Output of a DFT surrogate for materials that may not exist:

Calculations on amorphous Hf53Co40Y7 oxide with ML-r2SCAN with HSE06's shift (remark: a learned potential made the glass; this method failed a lab check) yield a predicted Tauc gap of 4.18 eV.

Calculations on glassy Al$_{0.71}$P$_{0.29}$O$_{1.07}$N$_{0.48}$ with ML-r2SCAN with HSE06's shift (remark: a learned potential made the glass; this method failed a lab check) yield a predicted Tauc gap of 5.29 eV.

Calculations on glassy Al$_2$O$_3$-B$_2$O$_3$ (molar ratio 66:34) with ML-r2SCAN with HSE06's shift (remark: a learned potential made the glass; this method failed a lab check) yield a predicted Tauc gap of 6.30 eV.

Calculations on amorphous Cu48Ga36Bi16 oxide with ML-r2SCAN with HSE06's shift (remark: a learned potential made the glass; this method failed a lab check) yield a predicted Tauc gap of 3.34 eV.

Calculations on glassy HfO$_2$–Sc$_2$O$_3$ (96.4 mol% HfO$_2$, 3.6 mol% Sc$_2$O$_3$) with ML-r2SCAN with HSE06's shift (remark: a learned potential made the glass; this method failed a lab check) yield a predicted Tauc gap of 5.47 eV.

Calculations on amorphous Se11Ge9Te80 with ML-r2SCAN with HSE06's shift (remark: a learned potential made the glass; this method failed a lab check) yield a predicted Tauc gap of 0.60 eV.

Calculations on glassy Zr$_{0.7}$La$_{0.3}$O$_{0.92}$N$_{0.62}$ with ML-r2SCAN with HSE06's shift (remark: a learned potential made the glass; this method failed a lab check) yield a predicted Tauc gap of 3.17 eV.

With ML-r2SCAN with HSE06's shift, we obtain for glassy SiO$_2$–Al$_2$O$_3$–P$_2$O$_5$–MgO (64.1 mol% SiO$_2$, 16.7 mol% Al$_2$O$_3$, 11.5 mol% P$_2$O$_5$, 7.7 mol% MgO) (remark: a learned potential made the glass; this method failed a lab check) a predicted Tauc gap of 7.00 eV.

Calculations on amorphous Hf79B14Ge7 oxide with ML-r2SCAN with HSE06's shift (remark: a learned potential made the glass; this method failed a lab check) yield a predicted Tauc gap of 5.49 eV.

Calculations on glassy Ge$_{89}$As$_{11}$ (at.%) with ML-r2SCAN with HSE06's shift (remark: a learned potential made the glass; this method failed a lab check) yield a predicted Tauc gap of 0.47 eV.

Calculations on glassy Ta$_2$O$_5$–HfO$_2$–Al$_2$O$_3$ (28 mol% Ta$_2$O$_5$, 48.5 mol% HfO$_2$, 23.5 mol% Al$_2$O$_3$) with ML-r2SCAN with HSE06's shift (remark: a learned potential made the glass; this method failed a lab check) yield a predicted Tauc gap of 4.94 eV.

Calculations on glassy SiO$_2$–B$_2$O$_3$–Al$_2$O$_3$ (87 mol% SiO$_2$, 8.5 mol% B$_2$O$_3$, 4.5 mol% Al$_2$O$_3$) with ML-r2SCAN with HSE06's shift (remark: a learned potential made the glass; this method failed a lab check) yield a predicted Tauc gap of 7.76 eV.

Calculations on glassy GeO$_2$–CaO (69 mol% GeO$_2$, 31 mol% CaO) with ML-r2SCAN with HSE06's shift (remark: a learned potential made the glass; this method failed a lab check) yield a predicted Tauc gap of 4.44 eV.

With ML-r2SCAN with HSE06's shift, we obtain for glassy La$_2$O$_3$–Bi$_2$O$_3$–BaO (86.4 mol% La$_2$O$_3$, 7.8 mol% Bi$_2$O$_3$, 5.8 mol% BaO) (remark: a learned potential made the glass; this method failed a lab check) a predicted Tauc gap of 3.89 eV.

Calculations on glassy La$_{25}$Sb$_{29}$Se$_{46}$ (at.%) with ML-r2SCAN with HSE06's shift (remark: a learned potential made the glass; this method failed a lab check) yield a predicted Tauc gap of 1.39 eV.

Calculations on glassy SrO–SiO$_2$–La$_2$O$_3$ (51.8 mol% SrO, 44.6 mol% SiO$_2$, 3.6 mol% La$_2$O$_3$) with ML-r2SCAN with HSE06's shift (remark: a learned potential made the glass; this method failed a lab check) yield a predicted Tauc gap of 5.87 eV.